# Values estimated by a neural network for possibly hypothetical materials (not calculations)

When ZnGeF4 in Pmn21, no. 31 (absolute temperature 300 K) is calculated with ML-r²SCAN, the heat-capacity-weighted anharmonic phonon linewidth as a percentage of frequency is 6.45.

We ran ML-r²SCAN on AlIn3Na4S8 in R-3m, no. 166 (absolute temperature 300 K) and found that its heat-capacity-weighted anharmonic phonon linewidth as a percentage of frequency is 4.56.

When Ga7GeAs3S4 in R3m, no. 160 (absolute temperature 300 K) is calculated with ML-r2SCAN+rVV10, the heat-capacity-weighted anharmonic phonon linewidth as a percentage of frequency is 0.77.

When Y4Bi6Se9S6 in P3m1 (at 300 K) is calculated with ML-r2SCAN+rVV10, the heat-capacity-weighted anharmonic phonon linewidth as a percentage of frequency is 2.57.

We ran ML-r2SCAN+rVV10 on Sn2SrN2 in R-3m, no. 166 (absolute temperature 300 K) and found that its heat-capacity-weighted anharmonic phonon linewidth as a percentage of frequency is 1.65.

We ran ML-r²SCAN on Bi2FeS4 in Pnma, no. 62 (absolute temperature 300 K) and found that its heat-capacity-weighted anharmonic phonon linewidth as a percentage of frequency is 5.01.

We ran ML-r2SCAN+U+rVV10 on MnK2CsCl5 in I4/mcm, no. 140 (absolute temperature 300 K) and found that its heat-capacity-weighted anharmonic phonon linewidth as a percentage of frequency is 7.40.

When Ca2PO5H in P-1, no. 2 (absolute temperature 300 K) is calculated with ML-r²SCAN, the heat-capacity-weighted anharmonic phonon linewidth as a percentage of frequency is 3.29.

When CdNdAsO in P4/nmm, no. 129 (absolute temperature 300 K) is calculated with ML-r²SCAN, the heat-capacity-weighted anharmonic phonon linewidth as a percentage of frequency is 2.70.

We ran ML-r2SCAN+rVV10 on C16H4N2S2F6 in P-1, no. 2 (absolute temperature 300 K) and found that its heat-capacity-weighted anharmonic phonon linewidth as a percentage of frequency is 3.74.

When NiTl2As2S6 in P21/c, no. 14 (absolute temperature 300 K) is calculated with ML-r2SCAN+rVV10, the heat-capacity-weighted anharmonic phonon linewidth as a percentage of frequency is 5.78.

We ran ML-r²SCAN on La6LuSeClO13 in Pnma (at 300 K) and found that its heat-capacity-weighted anharmonic phonon linewidth as a percentage of frequency is 3.66.

When ThLiNaS3 in P63mc, no. 186 (absolute temperature 300 K) is calculated with ML-r2SCAN+rVV10, the heat-capacity-weighted anharmonic phonon linewidth as a percentage of frequency is 4.43.

We ran ML-r²SCAN on RuSrSbO6 in P312, no. 149 (absolute temperature 300 K) and found that its heat-capacity-weighted anharmonic phonon linewidth as a percentage of frequency is 1.13.

When TcHgF6 in C2/m, no. 12 (absolute temperature 300 K) is calculated with ML-r2SCAN+rVV10, the heat-capacity-weighted anharmonic phonon linewidth as a percentage of frequency is 7.12.

When BaCuScSe3 in C2 (at 300 K) is calculated with ML-r²SCAN, the heat-capacity-weighted anharmonic phonon linewidth as a percentage of frequency is 3.00.